La3N4H3 (#160), 300 K
functional: ML-r²SCAN
lattice thermal conductivity in 100 nm grains: 2.17 W/(m K)

Mn6SnBi (#11)
functional: ML-r²SCAN
states at Fermi level with spin-orbit coupling: 0.596 per eV per atom